Machine-learning estimates, not calculations

ML-DFT-HSE06 gives an interstitial sodium atom neighboring an interstitial sodium atom in zinc-blende gallium arsenide [F-43m, cubic] an E_bind ((Na_i–Na_i)^•• from Na_i^• + Na_i^•, > 0 is attractive) of -0.29 eV. estimated DFT-HSE06 predicts that a nitrogen substitutional on oxygen neighboring a nitrogen substitutional on oxygen in hexagonal lanthanum oxide has an E_bind ((N_O–N_O)^• from N_O^× + N_O^•, > 0 is attractive) of 1.74 eV. estimated DFT-HSE06 predicts that Hf on Ga's site next to Si on In's site in InGaZnO4 [P2/m] (an ordered alloy) has an E_bind (neutral defects, > 0 is attractive) of -0.03 eV. ML-predicted DFT-HSE06 predicts that a boron substitutional on aluminum neighboring an arsenic substitutional on nitrogen in wurtzite aluminum nitride [P63mc, hexagonal] has an E_bind (neutral defects, > 0 is attractive) of 1.19 eV. ML-DFT-HSE06 predicts that an interstitial fluorine atom neighboring an interstitial chlorine atom in diamond (carbon) has an E_bind ((Cl_i–F_i)^× from Cl_i^• + F_i′, > 0 is attractive) of 2.46 eV. ML-predicted DFT-HSE06 gives antisite oxygen on the hafnium sublattice neighboring an iron substitutional on hafnium in monoclinic hafnium oxide [P21/c, monoclinic] an E_bind ((Fe_Hf–O_Hf)^× from Fe_Hf′ + O_Hf^•, > 0 is attractive) of 0.64 eV. ML-DFT-HSE06 gives a tin substitutional on gallium neighboring a phosphorus substitutional on oxygen in monoclinic gallium oxide an E_bind ((P_O–Sn_Ga)^•• from P_O^• + Sn_Ga^•, > 0 is attractive) of -0.36 eV. estimated DFT-HSE06 gives an interstitial nitrogen atom neighboring a gold substitutional in silicon-I an E_bind ((Au_Si–N_i)^× from Au_Si^× + N_i^×, > 0 is attractive) of 1.46 eV.